Predictions of a model fitted to DFT for real and hypothetical materials (not first-principles results).

ML-r2SCAN+rVV10 with HSE06 band edges run on Pm-3n Mo3Ga(110) on Fm-3m K2Te(111) (remark: this method failed a lab check) finished: electron barrier = 0.07 eV
ML-r2SCAN+rVV10 with HSE06 band edges run on hexagonal MoP(10-11)/monoclinic BaO2H2(001) (remark: this method failed a lab check) finished: electron barrier = 2.31 eV
ML-r2SCAN+rVV10 with HSE06 band edges run on tetragonal NbAs(103)/orthorhombic GeSe(001) (remark: this method failed a lab check) finished: electron barrier = 0.94 eV
ML-r2SCAN+rVV10 with HSE06 band edges run on cubic TbZn(110)/rhombohedral NaYS2(0001) (remark: this method failed a lab check; 4f levels left out) finished: electron barrier = 0.31 eV
ML-r2SCAN+rVV10 with HSE06 band edges run on P6422 TaSi2(0001) on P63mc CdS(10-10) (remark: this method failed a lab check) finished: electron barrier = 0.31 eV
ML-r2SCAN+rVV10 with HSE06 band edges run on cubic Au(100)/cubic CaO(100), fit 2 (remark: this method failed a lab check) finished: electron barrier = 3.41 eV
ML-r2SCAN+rVV10 with HSE06 band edges run on orthorhombic ZrSi2(010)/trigonal La2O3(0001), fit 2 (remark: this method failed a lab check) finished: electron barrier = 1.37 eV
ML-r2SCAN+rVV10 with HSE06 band edges run on tetragonal TiH2(101)/CaSr2P2(10-11) [P-3m1], fit 3 (remark: this method failed a lab check) finished: electron barrier = 0.61 eV
ML-r2SCAN+rVV10 with HSE06 band edges run on orthorhombic V3B4(110)/trigonal Ba5Ta4O15(0001) (remark: this method failed a lab check) finished: electron barrier = 0.35 eV
ML-r2SCAN+rVV10 with HSE06 band edges run on hexagonal Mg(10-10)/orthorhombic ZnSiN2(010), fit 2 (remark: this method failed a lab check) finished: electron barrier = 2.31 eV
ML-r2SCAN+rVV10 with HSE06 band edges run on cubic TiN(100)/rhombohedral RbDyO2(10-14) (remark: this method failed a lab check; 4f levels left out) finished: electron barrier = 1.02 eV
ML-r2SCAN+rVV10 with HSE06 band edges run on orthorhombic Nb2B3(010)/hexagonal SrIn2P2(0001) (remark: this method failed a lab check) finished: electron barrier = 0.84 eV
ML-r2SCAN+rVV10 with HSE06 band edges run on monoclinic NbSb2(20-1)/cubic AlP(110) (remark: this method failed a lab check) finished: electron barrier = 0.76 eV
ML-r2SCAN+rVV10 with HSE06 band edges run on Pm-3m ThTe(100) on I4/mmm Pr2O2Te(103) (remark: this method failed a lab check; 4f levels left out) finished: electron barrier = 0.31 eV
ML-r2SCAN+rVV10 with HSE06 band edges run on tetragonal Nb5Te4(100)/rhombohedral InSe(0001) (remark: this method failed a lab check) finished: electron barrier = -0.18 eV
ML-r2SCAN+rVV10 with HSE06 band edges run on hexagonal Tc(0001)/tetragonal SnO2(100) (remark: this method failed a lab check) finished: electron barrier = -0.34 eV
ML-r2SCAN+rVV10 with HSE06 band edges run on tetragonal Pd4Se(100)/cubic KBr(100) (remark: this method failed a lab check) finished: electron barrier = 2.16 eV
ML-r2SCAN+rVV10 with HSE06 band edges run on Cmcm YGe3(010) on Fm-3m PbSe(100) (remark: this method failed a lab check) finished: electron barrier = -0.42 eV
ML-r2SCAN+rVV10 with HSE06 band edges run on cubic YZn(110)/tetragonal Ba2ZrS4(001) (remark: this method failed a lab check) finished: electron barrier = -0.98 eV
ML-r2SCAN+rVV10 with HSE06 band edges run on Pnma PtGe(001) on I4/mmm Sm2O2Te(103) (remark: this method failed a lab check; 4f levels left out) finished: electron barrier = 0.95 eV
ML-r2SCAN+rVV10 with HSE06 band edges run on cubic Cu(111)/orthorhombic Ba2ZnAs2(010) (remark: this method failed a lab check) finished: electron barrier = 0.28 eV
ML-r2SCAN+rVV10 with HSE06 band edges run on cubic LaZn(111)/tetragonal AgGaSe2(110) (remark: this method failed a lab check) finished: electron barrier = 0.02 eV
ML-r2SCAN+rVV10 with HSE06 band edges run on orthorhombic ZrTe5(010)/SiC(110) [F-43m] (remark: this method failed a lab check) finished: electron barrier = 0.52 eV
ML-r2SCAN+rVV10 with HSE06 band edges run on hexagonal LaGa2(10-11)/trigonal HfS2(0001) (remark: this method failed a lab check) finished: electron barrier = 0.23 eV
ML-r2SCAN+rVV10 with HSE06 band edges run on trigonal Zr5Te6(10-11)/orthorhombic BaNb2O6(021) (remark: this method failed a lab check) finished: electron barrier = 0.21 eV
ML-r2SCAN+rVV10 with HSE06 band edges run on cubic NdSe(100)/tetragonal MgSiAs2(110) (remark: this method failed a lab check; 4f levels left out) finished: electron barrier = 0.72 eV
ML-r2SCAN+rVV10 with HSE06 band edges run on Pnma HfSi(110) on P63mc GaN(10-10) (remark: this method failed a lab check) finished: electron barrier = 0.97 eV
ML-r2SCAN+rVV10 with HSE06 band edges run on cubic HfN(100)/cubic K2Se(111) (remark: this method failed a lab check) finished: electron barrier = -0.07 eV
ML-r2SCAN+rVV10 with HSE06 band edges run on orthorhombic Ga(100)/tetragonal SnO2(101) (remark: this method failed a lab check) finished: electron barrier = -0.19 eV
ML-r2SCAN+rVV10 with HSE06 band edges run on cubic NdPt2(111)/rhombohedral SrNiF6(11-20) (remark: this method failed a lab check; 4f levels left out) finished: electron barrier = 0.45 eV
ML-r2SCAN+rVV10 with HSE06 band edges run on cubic ScPt3(100)/cubic CrN(100) (remark: this method failed a lab check) finished: electron barrier = 0.50 eV
ML-r2SCAN+rVV10 with HSE06 band edges run on C2/m Ni3Sn4(100) on Cmce LaOS(111) (remark: this method failed a lab check) finished: electron barrier = 1.53 eV